Estimated by a model fitted to DFT

rhombohedral KSmS2(10-14) on rhombohedral RbTbS2(10-14)
functional: ML-predicted r2SCAN+rVV10
work of separation W_sep: 0.96 J/m2

film of Ca(111) on rock salt-structured NbN(110)
functional: ML-predicted r2SCAN+rVV10
remark: this method has passed no lab check, and failed one on pairs that react
work of separation W_sep: 2.93 J/m2

film of Ni(001) on FeSi-structured CoSi(001)
functional: ML-predicted r2SCAN+rVV10
remark: this method has passed no lab check, and failed one on pairs that react
work of separation W_sep: 4.12 J/m2

film of La(111) on Sr-terminated cubic perovskite-structured SrMoO3(001)
functional: ML-predicted r2SCAN+rVV10
remark: this method has passed no lab check, and failed one on pairs that react
work of separation W_sep: 1.46 J/m2

orthorhombic ZnO2H2(010) on rhombohedral Ba2PCl(0001)
functional: ML-predicted r2SCAN+rVV10
work of separation W_sep: 0.89 J/m2

monoclinic CuAl(10-1) on trigonal Sm2O2S(01-11)
functional: ML-predicted r2SCAN+rVV10
remark: this method failed a lab check: work of separation
work of separation W_sep: 1.2 J/m2

I-42m Cu2HgGeS4(001) on I-42m Cu2CdSnS4(001)
functional: ML-predicted r2SCAN+rVV10
work of separation W_sep: 0.53 J/m2

cubic HoTl(111) on trigonal Ti2O(0001)
functional: ML-predicted r2SCAN+rVV10
work of separation W_sep: 3.07 J/m2

cubic TiRu(110) on tetragonal CuAlSe2(101)
functional: ML-predicted r2SCAN+rVV10
remark: this method failed a lab check: work of separation
work of separation W_sep: 2.04 J/m2

hexagonal SrAg5(11-21) on tetragonal TiH2(101)
functional: ML-predicted r2SCAN+rVV10
work of separation W_sep: 1.44 J/m2

TaN(11-20) [P-62m] on tetragonal CuPN2(101)
functional: ML-predicted r2SCAN+rVV10
remark: this method failed a lab check: work of separation
work of separation W_sep: 1.45 J/m2

R-3m RbDyS2(0001) on P63mc CdS(10-10)
functional: ML-predicted r2SCAN+rVV10
work of separation W_sep: 0.34 J/m2

film of Sr(001) on orthorhombic perovskite-structured YAlO3(010)
functional: ML-predicted r2SCAN+rVV10
remark: this method failed a lab check: a work of adhesion's change between two substrates
work of separation W_sep: 2.38 J/m2

cubic SrMg(111) on tetragonal In(101)
functional: ML-predicted r2SCAN+rVV10
work of separation W_sep: 1.59 J/m2

trigonal TiTe2(0001) on orthorhombic Y4C5(110)
functional: ML-predicted r2SCAN+rVV10
work of separation W_sep: 1.22 J/m2

tetragonal FeNi(100) on cubic LiF(100)
functional: ML-predicted r2SCAN+rVV10
remark: this method failed a lab check: work of separation
work of separation W_sep: 0.48 J/m2